All results below come from a machine-learned surrogate that estimates what the named method would give; none is a calculation or measurement. Some random noise has been added.

This section concerns an extra W atom between lattice sites where Mo3Si meets Ge(110) (remark: an idealized interface), whose segregation energy (final minus initial energy as the dopant leaves the semiconductor interior for the best interface site) in estimated r2SCAN is -3.2 eV.
With estimated r2SCAN, the best-site segregation energy for Bi at a site normally held by Si sitting between the TaIr3 film and the Si(001) surface (remark: an idealized interface) is -0.74 eV.
Density functional theory with estimated r2SCAN puts the segregation energy for Hf2Au on Si(110) with an extra Cl atom between lattice sites at the interface (remark: an idealized interface) at -4.00 eV.
The short answer is that the estimated r2SCAN segregation energy for an interstitial Co atom at the boundary between Ge(001) and a film of CaGe (remark: an idealized interface) is -0.7 eV.
In the case of interstitial Li at the boundary between Si(110) and a film of TaGe2 (remark: an idealized interface), the interface segregation energy (referenced to the dopant inside the semiconductor, negative if the best interface site attracts it) from estimated r2SCAN is about -0.7 eV.
Entry for interstitial C sitting between the Cr film and the Si(111) surface (remark: an idealized interface): estimated r2SCAN segregation energy (energy change on moving the dopant from inside the semiconductor to its most stable interface site) = -2.2 eV.
For the interfacial segregation energy of the Al-on-Si substitution at the plane of contact between Cu and Si(111) (remark: an idealized interface), estimated r2SCAN yields -1.52 eV.
The entry for one vanadium atom in an interstitial position at the interface between ZrGe (FeB type) and Si(001) (remark: an idealized interface) records the estimated r2SCAN bulk-to-interface transfer energy (dopant energy at the best interface site minus that in the semiconductor) as -2.2 eV.
